Task: estimate the ML-r2SCAN with HSE06 band edges result for Ti2AlC on Ge(001) (remark: this method failed a lab check).
Answer: electron barrier 0.43 eV

Q: What does ML-r2SCAN+rVV10 with HSE06 band edges give for an IrO2(110) (P4_2/mnm) contact on Ba2ZnSb2(010) (Ibam) (remark: this method failed a lab check)?
A: The electron barrier is 0.43 eV.

Q: What does ML-r2SCAN meta-GGA give for Cu4Si2NiIr3Rh2 in Pmm2?
A: The formation energy is -0.30 eV/atom.

Task: estimate the ML-r2SCAN meta-GGA result for AcNiRu in Imma.
Answer: formation energy -0.12 eV/atom

Q: What does ML-HSE06+SOC give for Si0.6875Ge0.21875Sn0.09375/Si0.15625Ge0.84375 on Si(001) (remark: this method failed a lab check)?
A: The electron barrier from the first layer into the second is 0.27 eV.

Q: What does ML-r2SCAN with HSE06 band edges give for a film of V3Rh on 6H-SiC(0001) (remark: this method failed a lab check)?
A: The electron barrier is 0.85 eV.

Task: estimate the ML-r2SCAN with HSE06 band edges result for a substitutional Nb impurity at the Np site (NbNp) in Ba3Sc2NpO9 in P-3m1 (in the growth that favours it most) (remark: further charges may be stable).
Answer: formation energy with Fermi level in mid gap 0.75 eV

Q: What does ML-r2SCAN meta-GGA give for MnCo3/amorphous Al2O3 (remark: a learned potential made the glass; this method failed a lab check)?
A: The effective work function is 4.40 eV.

Q: What does ML-r2SCAN+rVV10 give for 1L-α-In2Se3 (tetrahedral In down)/Ti2CCl2?
A: The unrelaxed work of separation is 0.22 J/m².

Q: What does ML-HSE06+SOC give for the junction between In0.0625Al0.25Ga0.6875N and In0.1875Al0.3125Ga0.5N on GaN(0001) (remark: this method failed a lab check)?
A: The electron barrier from the first layer into the second is -0.27 eV.

Task: estimate the ML-r2SCAN+rVV10 with HSE06 band edges result for the LaSeF(0001) (P6_3/mmc)/CaO(100) (Fm-3m) interface.
Answer: valence offset (film less substrate) 1.06 eV

Task: estimate the ML model of a learned potential result for amorphous Ta16.5Si8.9Sc6.3O68.4.
Answer: density 5.21 g/cm³

Q: What does ML-r2SCAN with HSE06's shift give for amorphous Zr17.9Sn10.4Mg7.5O64.2 (remark: a learned potential made the glass; this method failed a lab check)?
A: The predicted Tauc gap is 4.40 eV.

Q: What does ML-RPBE give for the (40-1) La4HfN5 surface in C2/m?
A: The adsorption energy of N by RPBE is -0.16 eV.

Q: What does ML-r2SCAN, from the Fermi surface give for FeAl4 in R-3m?
A: The mean plasma frequency is 3.74 eV.

Task: estimate the ML-r2SCAN and r2SCAN+rVV10 result for SnSb4Se8 in F-43m.
Answer: static dielectric constant 28.9

Q: What does ML-r2SCAN+rVV10 give for the LiF(100) (Fm-3m)/NbN(100) (Fm-3m) interface (remark: this method failed a lab check)?
A: The work of separation is 0.62 J/m².

Q: What does ML-r2SCAN meta-GGA give for the (130) surface of TaMo4Ga in Cmmm?
A: The work function is 4.30 eV.

Task: estimate the ML-r2SCAN with HSE06 band edges result for Zr3Ga2 on Ge(001) (remark: this method failed a lab check).
Answer: electron barrier 0.45 eV

Task: estimate the ML-r2SCAN+rVV10 result for amorphous germanium-antimony-tellurium (20 at.% Ge, 29 at.% Sb and 51 at.% Te) (remark: a learned potential made the glass).
Answer: density 5.76 g/cm³

Q: What does ML-r2SCAN+rVV10 give for Tl2CeYS4 in P2/m?
A: The predicted band gap is 0.73 eV.

Q: What does ML-r2SCAN meta-GGA give for MgAg4Au in C2/m?
A: The predicted band gap is 0.00 eV.

Q: What does ML-r2SCAN meta-GGA give for the (10-17) IrTa2C surface in R-3m?
A: The work function is 4.21 eV.

Task: estimate the ML-HSE06+SOC result for the junction between In0.6875Al0.3125As0.1875P0.8125 and In0.8125Al0.1875As0.6875Sb0.3125 on In0.5Al0.5Sb(001) (remark: this method failed a lab check).
Answer: electron barrier from the first layer into the second -0.27 eV